Estimates, from a fitted model

Columns: ML-estimated high-frequency permittivity; ML-estimated formation enthalpy [eV/atom]
Pb1.83Mn0.08Sb1.92O6.39: 4.8 -1.55
Cu2HgSnS0.57Se3.43: 11 -0.33
H5Sb3S10: 5.8 -0.17
Sc2GeSe5: 8 -1.30
B50H2: 8 -0.10
TeC2Cl8: 3.4 -0.30
Fe3SeF15: 2.4 -2.13
Ba3SiBr2: 7.5 -1.56
Co3InCl9: 3.3 -1.12
HgS4Yb2 [Fd-3m]: 6.1 -1.57
Na2Si3PbO9: 2.8 -2.54
In2SnS4: 9 -0.64
NaSr4(BBi2)3: 11 -0.45
Al0.65Ga0.35N: 4.4 -1.33
Al0.74In0.26N: 4.6 -1.20
AlTlS2: 6.0 -1.02